Estimates for ideal, clean interfaces

[estimated r2SCAN+rVV10] cubic RbGeI₃(100)/tetragonal Sr₂TiO₄(001) stack: work of separation = 0.41 J/m²
[estimated r2SCAN+rVV10] trigonal Ni₂In₃(101̄0)/cubic Fe₄N(100) stack: work of separation = 3.59 J/m²
[estimated r2SCAN+rVV10] Pm-3m PrCd(110) on P63/mcm Ti5Si3(10-11): work of separation = 2.44 J/m²
[estimated r2SCAN+rVV10] tetragonal Y₂BiO₂(101)/hexagonal Zr₃Al₃C₅(0001) stack: work of separation = 1.58 J/m²
[estimated r2SCAN+rVV10] cubic SrTl(100)/tetragonal Ba₃In₂O₆(001) stack (remark: this method failed a lab check: work of separation): work of separation = 1.46 J/m²
[estimated r2SCAN+rVV10] rock-salt ThP(100)/L12 ThRh₃(111) stack: work of separation = 2.86 J/m²
[estimated r2SCAN+rVV10] fcc Ag(110)/orthorhombic CaZrO₃(100) stack (remark: this method failed a lab check: work of separation): work of separation = 0.92 J/m²
[estimated r2SCAN+rVV10] hexagonal WN(101̄0)/body-centered tetragonal In(001) stack: work of separation = 1.13 J/m²